| crystal | symmetry | case | functional | result |
|---|---|---|---|---|
| monoclinic Yb2La2In | C2/c, no. 15 | - | ML-r2SCAN | lowest plasma frequency 1.46 eV |
| orthorhombic NaTaSbAtRu | Pna21, no. 33 | for T = 300 K | ML-r2SCAN | median lifetime (heat carriers) 12.4 ps |
| monoclinic U2TiSn12O24 | C2/m, no. 12 | - | ML-r2SCAN+U | elastic constant (C66) 44.7 GPa |
| tetragonal YCrFeC2 | I-4m2, no. 119 | - | ML-r2SCAN | resistivity times mean free path along worst axis 20.7 ×10⁻¹⁶ Ω m² |
| triclinic Ca2Mg2TiSiPt4 | P-1, no. 2 | - | ML-r2SCAN | cohesive energy 4.93 eV/atom |
| orthorhombic Ti2GeSi3 | Amm2, no. 38 | - | ML-r2SCAN | hydrostatic bulk modulus 131 GPa |
| Fm-3m LiCl(100) on P3121 Se(10-10) | - | - | ML-r2SCAN+rVV10 with HSE06 band edges | conduction offset (film less substrate) 3.94 eV |
| Y4HfSi4Sn4Ge3 | I4/mmm | - | ML-LDA | states at Fermi level 0.418 per eV per atom |